Estimated by a model fitted to DFT

- bulk 2H-MoS2, Na on the Mo site next to a Se_S substitution: ML-predicted HSE06 binding energy (positive if they attract) (between neutral defects) 0.25 eV
- Hf0.5Zr0.5O2 in hafnia's polar orthorhombic form, with Hf and Zr in alternate (001) planes, nearest-neighbour configuration of substitutional Sc on the Zr site and one Sc atom in place of a host Zr atom: ML-predicted HSE06 (remark: shallow levels aren't counted) energy of the 0/-2 transition above the valence band top 1.31 eV
- β-Si₃N₄ (No. 176), complex formed by interstitial O and interstitial vanadium: ML-HSE06 E_bind (energy released on pairing) for Oᵢ× + vanadiumᵢ•• ⇌ (Oᵢ-vanadiumᵢ)•• 0.71 eV
- periclase (MgO), complex of an interstitial vanadium atom and an Al-for-Mg substitution: surrogate HSE06 (remark: shallow levels aren't counted) (4+/3+) defect level above the top of the valence band 1.96 eV
- Y3Al5O12 (Ia-3d), Cl migration by the interstitial mechanism, garnet, charge +3: ML-HSE06 migration barrier 1.7 eV
- zinc-blende GaSb (F-43m), Cl_i interstitial beside substitutional Si on the Ga sublattice: ML-estimated HSE06 (remark: shallow levels aren't counted) ε(+2/0) − E_V 0.13 eV
- zinc-blende GaP (F-43m), nearest-neighbour pair of Co at an interstitial site and Ca occupying one Ga site: surrogate HSE06 binding energy (positive if they attract) (Ca_Ga(-1) + Co_i(+1) → Ca_Ga–Co_i(0)) 0.63 eV
- wurtzite ZnO, vacancy of O next to interstitial Fe: ML-HSE06 neutral complex dissociation energy 0.55 eV
- beta-Ga2O3 (C2/m), La at a site normally held by Ga as a nearest neighbour of an empty Ga lattice site: estimated HSE06 binding energy (positive if they attract) (between neutral defects) 1.34 eV
- cuprite (Cu2O), nearest-neighbour pair of Cl at an interstitial site and Ag substituting for Cu: ML-predicted HSE06 binding energy (positive if they attract) (Ag_Cu(0) + Cl_i(0) → Ag_Cu–Cl_i(0)) 0.35 eV
- silicon, extra Na atom between lattice sites adjacent to interstitial N: ML-estimated HSE06 binding energy for E_F pinned at the valence band's top 0.16 eV
- TiC (Fm-3m), As_Ti-V_Ti pair, rock-salt: ML-predicted r2SCAN activation energy for migration 4.81 eV
- zinc-blende ZnTe, Mn interstitial directly beside the S_Te substitutional defect: ML-predicted HSE06 (remark: shallow levels aren't counted) energy of the +2/+1 transition above the valence band top 0.21 eV
- 3C-SiC, Pd on Si's site next to interstitial F: surrogate HSE06 (remark: shallow levels aren't counted) ε(-1/-2) referenced to the valence band edge 1.74 eV
- wurtzite GaN (P63mc), substitutional Ag on the Ga site and Na at an interstitial site on neighbouring sites: ML-predicted HSE06 (remark: shallow levels aren't counted) energy of the +1/0 transition above the valence band top 0.44 eV
- m-HfO2, F at an O site paired with a Na interstitial: ML-HSE06 binding energy (positive if they attract) (Fermi level at mid-gap) -0.17 eV
- corundum (Al2O3), P on O's site next to interstitial O: ML-HSE06 binding energy in the neutral charge state 1.89 eV
- ZrO2 (P21/c), Ta(i) [+3], monoclinic: estimated r2SCAN migration barrier 2.43 eV
- BN (F-43m), Hf_B-O_N pair: ML-HSE06 pair binding energy at total charge +1 1.34 eV
- CuAu-I ordered InGaAs2 (P-4m2), P_As-Zn_Ga pair, an ordered alloy: ML-HSE06 pair binding energy (P_As(0) + Zn_Ga(-1) → P_As–Zn_Ga(-1)) 0.03 eV
- wurtzite AlN (P63mc), Sc on Al's site next to Te on N's site: estimated HSE06 (remark: shallow levels aren't counted) location of ε(+3/+2) above the valence band edge 0.41 eV
- bixbyite Sc2O3, one Cl atom in an interstitial position with a vacancy left by a missing O atom as its nearest neighbour: ML-predicted HSE06 binding energy (positive if they attract) (between neutral defects) 1.84 eV
- tetragonal rutile SnO2, Si_Sn-Cl_i complex: estimated HSE06 (remark: shallow levels aren't counted) (+2/+1) level measured from the valence band maximum 0.45 eV
- zinc-blende ZnSe, Mn_i interstitial beside interstitial Mn: ML-HSE06 (remark: shallow levels aren't counted) thermodynamic charge transition level (+2/+1) from the valence band 1.55 eV